compound & space group & theory & predicted band gap including spin-orbit coupling [eV] \\
\hline
Mn2ScSbO6 & C2/c & ML-r2SCAN+U & 2.1 \\
Ba$_2$IrO$_6$Pb & No. 225 & ML-r²SCAN & 0.0 \\
CaPd$_5$YZn$_2$ & No. 123 & ML-r²SCAN & 0.0 \\
H3PbIn3O8 & R-3m & ML-r²SCAN & 1.4 \\
MgCdAs8 & P-1 & ML-r2SCAN+rVV10 & 0.5 \\
Ag$_2$H$_{12}$N$_4$O$_4$S & No. 114 & ML-HSE06 & 4.2 \\
HfNb$_2$Pd$_4$Sb$_4$ & No. 121 & ML-r²SCAN & 0.7 \\
IrMgZr & No. 62 & ML-r²SCAN & 0.0 \\